Rough figures, taken from calculations and perturbed at random.

We report the approximate DFT-HSE06 binding energy E_b (neutral pair from neutral constituents, isolated defects minus complex) for a nearest-neighbor K_Sn–V_O pair in alpha-SnO (P4/nmm, tetragonal) as about 0.4 eV.
Checked the approximate DFT-HSE06 binding energy E_b (neutral pair from neutral constituents, isolated defects minus complex) for a nearest-neighbor Ga_Cd–Ga_Cd pair in CdTe and got -0.42 eV.
Estimated binding energy E_b (neutral pair from neutral constituents, isolated defects minus complex) for a nearest-neighbor P_Si–Sb_Si pair in zinc blende Si0.5Ge0.5 (an ordered alloy) (remark: P_Si(+1) can rearrange into a lower defect) (approximate DFT-HSE06): about -0.44 eV.
The entry for Ga on Sb's site next to Te on Sb's site in zinc-blende GaSb (F-43m) (remark: Ga_Sb(0) may not be converged) records the approximate DFT-HSE06 binding energy E_b (neutral pair from neutral constituents, isolated defects minus complex) as about 0.7 eV.
The approximate DFT-HSE06 binding energy E_b (neutral pair from neutral constituents, isolated defects minus complex) for a nearest-neighbor Mg_Hf–Sr_Hf pair in ordered Hf0.5Zr0.5O2 (Pc, monoclinic, an ordered alloy) (remark: the host may rearrange around Mg_Hf(0)) is 1.4 eV.
For a nearest-neighbor P_Ge–Sb_Ge pair in Ge, the binding energy E_b (neutral pair from neutral constituents, isolated defects minus complex) at the approximate DFT-HSE06 level of theory is 0.4 eV.
For reference, the approximate DFT-HSE06 binding energy E_b (neutral pair from neutral constituents, isolated defects minus complex) for interstitial H next to interstitial H in α-quartz GeO2 (P3121) is 2.12 eV.
As for a nearest-neighbor B_Si–B_Si pair in beta-Si3N4 (remark: the host may rearrange around B_Si–B_Si(0)), the binding energy E_b (neutral pair from neutral constituents, isolated defects minus complex) with approximate DFT-HSE06 comes out at about 1.3 eV.
System: La on Al's site next to Y on Al's site in alpha-Al2O3 (R-3c); functional: approximate DFT-HSE06; binding energy E_b (neutral pair from neutral constituents, isolated defects minus complex): about 0.02 eV.
System: a nearest-neighbor Ge_In–Mo_In pair in c-In2O3; functional: approximate DFT-HSE06; binding energy E_b (neutral pair from neutral constituents, isolated defects minus complex): about -0.93 eV.
When a nearest-neighbor F_O–Sb_Ge pair in rutile GeO2 is treated with approximate DFT-HSE06, the binding energy E_b (neutral pair from neutral constituents, isolated defects minus complex) is 0.1 eV.
According to approximate DFT-HSE06, the binding energy E_b (neutral pair from neutral constituents, isolated defects minus complex) for a nearest-neighbor Na_Ca–Na_Ca pair in cubic CaF2 equals 0.83 eV.
Approximate DFT-HSE06 puts the binding energy E_b (neutral pair from neutral constituents, isolated defects minus complex) for Al on Si's site next to a vacancy of N in β-Si3N4 (P63/m) at 3.43 eV.
With exchange and correlation described by approximate DFT-HSE06, the binding energy E_b (neutral pair from neutral constituents, isolated defects minus complex) for a nearest-neighbor W_Hf–V_Zr pair in ordered Hf0.5Zr0.5O2 (Pc, monoclinic, an ordered alloy) (remark: v_Zr(0) can rearrange into a lower defect; the host may rearrange around v_Zr(0); v_Zr can rearrange into a lower defect; a level of W_Hf–v_Zr may be missing) is about 4.1 eV.
The approximate DFT-HSE06 data give the binding energy E_b (neutral pair from neutral constituents, isolated defects minus complex) for a nearest-neighbor N_As–Te_As pair in GaAs as about 0.4 eV.
Turning to a nearest-neighbor As_N–Zn_Ga pair in GaN (remark: As_N–Zn_Ga can rearrange into a lower defect), the approximate DFT-HSE06 binding energy E_b (neutral pair from neutral constituents, isolated defects minus complex) amounts to 0.99 eV.
